Approximate values from a learned model for real and hypothetical materials.

[ML-r2SCAN+rVV10 on a learned potential's paths] Pb2Hf3O8 (C2/m), Pb migration by the vacancy mechanism, charge: 2, path: the easiest: migration barrier = 1.25 eV
[ML-r2SCAN on a learned potential's paths] Mg₂Ni₃Si Laves phase, Niᵢ migration, path: the easiest: migration barrier = 0.42 eV
[ML-r2SCAN on a learned potential's paths] Sc2O3 (Fddd), Sc migration by the interstitial mechanism, charge: 3, path: the easiest: migration barrier = 2.37 eV
[ML-r2SCAN on a learned potential's paths] LiTa₃O₈ (lithium tantalum oxide) (Pmma), Liᵢ migration, ion charge: 2, path: the easiest: migration barrier = 0.69 eV
[ML-r2SCAN on a learned potential's paths] Fe2B (I4/mcm), Fe migration by the vacancy mechanism, path: the easiest: migration barrier = 1.33 eV
[ML-r2SCAN on a learned potential's paths] UNi₂Si₂ (uranium nickel silicide) (I4/mmm), Ni vacancy diffusion, path: the easiest: migration barrier = 1.78 eV
[ML-HSE06 on a learned potential's paths] SrMg₇Be₇CuO₁₆ (P4/mmm), Mg vacancy diffusion, ion charge: 2, path: the easiest: migration barrier = 1.88 eV
[ML-HSE06 on a learned potential's paths] Ti(NO₃)₄ (P2₁/c), O vacancy diffusion, ion charge: 2, path: the easiest: migration barrier = 0.67 eV
[ML-r2SCAN on a learned potential's paths] Dy₃NbO₇ (dysprosium niobium oxide) (Cmcm), Dy vacancy diffusion, ion charge: 3, path: the easiest: migration barrier = 2.26 eV
[ML-r2SCAN on a learned potential's paths] YScZrO5 (P21/c), Zr migration by the vacancy mechanism, charge: 2, path: the easiest: migration barrier = 2.62 eV
[ML-r2SCAN on a learned potential's paths] La₃TiN₄ (lanthanum titanium nitride) (Pm3̄m), N vacancy diffusion, path: the easiest: migration barrier = 1.68 eV
[ML-r2SCAN on a learned potential's paths] BaCuO₂ (barium copper oxide) (Cmcm), Ba vacancy diffusion, ion charge: 2, path: the easiest: migration barrier = 1.40 eV
[ML-r2SCAN+rVV10 on a learned potential's paths] Zn₂(TeO₃)Br₂ (Pccn), Zn vacancy diffusion, ion charge: 2, path: the easiest: migration barrier = 0.66 eV
[ML-r2SCAN on a learned potential's paths] La-Ni-Ir-Al compound LaNiIr₂Al₄ (R3̄m), La vacancy diffusion, path: the easiest: migration barrier = 2.05 eV
[ML-r2SCAN on a learned potential's paths] Ba₂CaO₃ (barium calcium oxide) (C2/c), O vacancy diffusion, ion charge: -2, path: the easiest: migration barrier = 0.64 eV
[ML-r2SCAN on a learned potential's paths] Pr₃HfAs₂F₇ (R3m), As vacancy diffusion, ion charge: 2, path: the easiest: migration barrier = 1.68 eV